## amorphous As–Se–S (29 at.% As, 52 at.% Se and 19 at.% S)
an ML model of a learned potential results
density: 3.84 g/cm³

## amorphous SiTaYO$_x$ (Si:Ta:Y = 53:31:16)
an ML model of a learned potential results
density: 4.30 g/cm³

## amorphous As20Sc6Se60Te14
an ML model of a learned potential results
density: 4.47 g/cm³

## amorphous ScAlSiO$_x$ (Sc:Al:Si = 46:43:11)
an ML model of a learned potential results
density: 3.30 g/cm³

## melt-quenched amorphous (SiO₂)₀.₇₁₈(Y₂O₃)₀.₂₁₈(La₂O₃)₀.₀₆₄
an ML model of a learned potential results
density: 3.77 g/cm³

## amorphous Si-La-O-N (cation ratio Si:La = 81:19, N/(N+O) = 0.21)
an ML model of a learned potential results
density: 3.31 g/cm³

## amorphous Ge–Si–Te–S (40 at.% Ge, 13 at.% Si, 40 at.% Te and 7 at.% S)
an ML model of a learned potential results
density: 4.69 g/cm³

## amorphous Te-La-O-N (cation ratio Te:La = 68:32, N/(N+O) = 0.4)
an ML model of a learned potential results
density: 5.13 g/cm³